Approximate values: calculated results with some random noise added.

We consider a Zr–Y defect pair (ZrAl–YAl) in α-aluminium oxide, for which the approximate HSE06 hybrid DFT transition level ε(+/0) measured down from the CBM is about 2.5 eV.
The predicted transition level ε(2+/+) measured down from the CBM for an Y–N defect pair (YHf–NO) in ordered Hf0.5Zr0.5O2 (Pc, #7, an ordered alloy) (remark: N_O–Y_Hf(+1) is lower with its parts further apart), using approximate HSE06 hybrid DFT, is 3.93 eV.
Density functional theory with approximate HSE06 hybrid DFT puts the transition level ε(+/-) measured down from the CBM for a vacancy–Li defect pair (VSe–LiZn) in zinc blende ZnSe (F-43m, #216) at about 0.64 eV.
According to approximate HSE06 hybrid DFT, the transition level ε(+/0) measured down from the CBM for a Ti–S defect pair (TiAl–SN) in wurtzite aluminum nitride equals about 1.6 eV.
The value we adopt for the approximate HSE06 hybrid DFT transition level ε(2+/+) measured down from the CBM of a vacancy–F defect pair (VLa–FO) in rhombohedral perovskite lanthanum aluminum oxide is 4.64 eV.
System: interstitial H next to interstitial H in HfSiO4 (I41/amd); functional: approximate HSE06 hybrid DFT; transition level ε(0/2-) measured down from the CBM: about 1.7 eV.
Here the transition level ε(2+/0) measured down from the CBM for Sb on Ge's site next to interstitial H in rutile GeO2 (P42/mnm) (remark: at or just beyond a band edge in HSE06) is given by approximate PBE0 as about 0.15 eV.
System: a Sn–Al defect pair (SnZn–AlZn) in B4 zinc(II) oxide; functional: approximate HSE06 hybrid DFT; transition level ε(3+/+) measured down from the CBM: 0.69 eV.
The transition level ε(5+/3+) measured down from the CBM obtained with approximate HSE06 hybrid DFT for a H–C defect pair (H_i–C_O) in hafnium dioxide (Pca21, #29) (remark: C_O–H_i(+5) may not be converged) is 3.70 eV.
The table lists the approximate HSE06 hybrid DFT transition level ε(2-/3-) measured down from the CBM for a Mg–Li defect pair (MgAl–LiAl) in wurtzite aluminum nitride (P63mc, #186) as 2.8 eV.
For a Sc–La defect pair (ScZr–LaZr) in m-zirconium oxide (remark: the host may rearrange around La_Zr–Sc_Zr(0)), the transition level ε(0/2-) measured down from the CBM at the approximate HSE06 hybrid DFT level of theory is 3.46 eV.
For a Zn–Be defect pair (ZnGa–BeGa) in β-gallia (C2/m, #12) (remark: the host may rearrange around Be_Ga–Zn_Ga(+2); the host may rearrange around Be_Ga–Zn_Ga(+1)), the transition level ε(2+/+) measured down from the CBM expected from approximate HSE06 hybrid DFT is about 3.65 eV.
Evaluating the transition level ε(0/-) measured down from the CBM for a Si–Li defect pair (SiAl–LiAl) in wurtzite aluminum nitride (P63mc, #186) with approximate HSE06 hybrid DFT gives 4.1 eV.
If you need the transition level ε(3+/2+) measured down from the CBM for a N–Ca defect pair (NO–CaLa) in rhombohedral lanthanum aluminum oxide (R-3c, #167), approximate HSE06 hybrid DFT gives 3.75 eV.
The approximate HSE06 hybrid DFT number for the transition level ε(0/-) measured down from the CBM of a P–Cl defect pair (PC–ClC) in 4H-silicon carbide (P63mc, #186) is about 0.3 eV.
For reference, the approximate HSE06 hybrid DFT transition level ε(+/-) measured down from the CBM for a Ga–Al defect pair (GaSn–AlSn) in rutile stannic oxide (remark: the host may rearrange around Al_Sn–Ga_Sn(+1); a lower state of Al_Sn–Ga_Sn(+1) may be missing) is 2.04 eV.
